Estimated by a model fitted to DFT

| compound | space group | system | functional | remark | result |
|---|---|---|---|---|---|
| tetragonal ZrSiO₄ | I4₁/amd, #141 | rhenium replacing silicon adjacent to fluorine replacing oxygen | ML-HSE06 | shallow levels aren't counted | (3+/2+) thermodynamic transition level below the conduction band edge 4 eV |
| 4H-SiC | P6₃mc, #186 | nickel at an interstitial site adjacent to a silicon vacancy defect | ML-predicted HSE06 | - | pair binding energy for neutral pair from neutral constituents (positive if bound) 3.08 eV |
| tetragonal GeO₂ | - | tantalum replacing germanium adjacent to silicon replacing oxygen | ML-HSE06 | - | pair binding energy for Si_O[2+] + Ta_Ge[+] ⇌ (Si_O-Ta_Ge)[3+] (positive if bound) -0.4 eV |
| ZnO | - | yttrium replacing zinc adjacent to selenium replacing oxygen | ML-predicted HSE06 | - | pair binding energy for neutral pair from neutral constituents (positive if bound) -0.12 eV |